A fitted model's guesses for materials that may not exist (not first-principles results)

| Compound | Symmetry | System | Theory | Remark | Result |
|---|---|---|---|---|---|
| BaBi₂Ge₂ | I4/mmm, No. 139 | - | ML-r2SCAN+rVV10 | - | predicted band gap 0.0 eV |
| Ba₃Li₄P₄ | Immm, No. 71 | - | ML-DFT-r2SCAN | - | bulk modulus 42 GPa |
| Cu₃Mg₆Ni₃Pd₅Y | Ima2, No. 46 | - | ML-DFT-r2SCAN | - | formation energy -0.4 eV per atom |
| HfO2 | Pbca | (210) surface | ML-DFT-r2SCAN | - | surface energy 1.4 J/m² |
| RbTmO₂ (101̄4)/Ba₂CaWO₆ (112) | - | - | ML-r2SCAN+rVV10 with HSE06 band edges | 4f levels left out | valence offset (film less substrate) 0.8 eV |
| Ca2Cu5Al5 | Cmmm | (100) surface | ML-DFT-r2SCAN | - | work function 4.0 eV |
| Ga₂GeO₄ | I4₁/amd, No. 141 | - | ML-DFT-r2SCAN | without LO-TO splitting | highest zone-center phonon 750 cm⁻¹ |
| CuF₁₆Ni₇ | P4₂/mnm, No. 136 | F vacancy migration, ion charge: -1, path: the easiest | ML-r2SCAN on a learned potential's paths | - | migration barrier 0.6 eV |
| Bi₂O₅Ti | Pnma, No. 62 | Bi–Ti antisite pair, charge: 0 | ML-DFT-r2SCAN | - | energy to exchange two nearby atoms 1.8 eV |
| CdZnO2 | P-4m2 | neutral Zn vacancy, Zn-rich | ML-r2SCAN+rVV10 | - | formation energy 6.3 eV |
| (101̄2)-oriented Ni₃Sc₂Si surface | P6₃/mmc, No. 194 | - | an ML model of the study of adsorption in HSE06 (starting from r2SCAN's structures) | - | adsorption energy of O by HSE06 -1.9 eV |
| AcO₄Ta | Cmc2₁, No. 36 | - | ML-DFT-r2SCAN | - | static dielectric constant 54 |
| amorphous Si82Al18 oxynitride with 11% N | - | - | ML-DFT-r2SCAN | a learned potential made the glass | formation energy -2.7 eV/atom |
| (001)-oriented CdCu₂Te₄Ti surface | P4̄2m, No. 111 | from the bulk band edges | ML-DFT-r2SCAN | - | ionization energy 4.7 eV |
| Zn2AlPN4 | Pmn21 | Al on N's site | ML-DD-RSH-CAM | further charges may be stable | transition level above valence band (0/-1) 3.7 eV |
| HgCrTeO6 | C2/c | interstitial H | an ML model of the study of a defect (r2SCAN, against HSE06's band edges) | further charges may be stable | defect's formation energy in mid-gap, under the growth that favours it 0.2 eV |